Predictions of a model fitted to DFT for materials that may not exist

Calculations on Cu3Se2Cl2 in P2/m, no. 10 with ML-r²SCAN yield a formation energy of -0.45 eV per atom.
Calculations on Sr4SiSe2 in P21/m with ML-r²SCAN yield a bulk modulus of 30.7 GPa.
Calculations on In2Si2O7(010) covered by Fe(110) with ML-r²SCAN+rVV10 with HSE06 band edges (remark: this method failed a lab check) yield an electron barrier of 0.85 eV.
With ML-r²SCAN with hybrid band edges, we obtain for amorphous N0.6Zn0.4O1.3/GaN (remark: a learned potential made the glass; this method failed a lab check) an electron barrier of 1.97 eV.
With ML-r²SCAN, we obtain for Lu2CoTiGe2C in Cm a bulk modulus of 122 GPa.
Calculations on K4PoO4 in P-1, no. 2 with ML-r²SCAN yield a formation energy of -1.40 eV per atom.
Calculations on BaYInSn2Se6 in P1 with ML-r²SCAN+rVV10 yield a shear modulus of 18.8 GPa.
Calculations on the interface of Hg0.125Zn0.5Mg0.375S0.375Se0.625 with InSb grown on GaAs(001) with ML-HSE06+SOC (remark: this method failed a lab check) yield a hole barrier from the first layer into the second of -2.46 eV.
With ML-HSEsol, we obtain for ZnAl2HfN4 in Pc an estimated band gap of 4.51 eV.
With ML-r²SCAN+U, we obtain for the calcium copper oxide CaCu3O4 in P2/m, no. 10 a hole mass of 1.26 m_e.
Calculations on the (11-20) face of Zr30Ta2CoRh22 intermetallic in P-31m, no. 162 with an ML model of the study of adsorption in HSE06 (starting from r²SCAN's structures) yield an adsorption energy of O by HSE06 of -2.97 eV.
With ML-r²SCAN+rVV10, we obtain for Li3ScBr6 in C2 a hole mass of 1.80 m_e.
With ML-RPBE, we obtain for the Si2ScAl (112) surface in I4/mmm, no. 139 an adsorption energy of O by RPBE of -1.40 eV.
With an ML model of a learned potential, we obtain for non-crystalline Al0.38Sc0.32Si0.3O1.65 a density of 2.95 g/cm³.
Calculations on a vanadium-on-Y antisite in lanthanum yttrium vanadium oxide La3YV4O16 in C222, no. 21 with ML-r²SCAN with HSE06 band edges (remark: further charges may be stable) yield a transition level above valence band (+1/0) of 2.28 eV.
With ML-r²SCAN, we obtain for the (010) face of barium sodium strontium oxide Ba4Na6Sr2O9 in Pbam, no. 55 (from the bulk band edges) an ionization potential of 2.82 eV.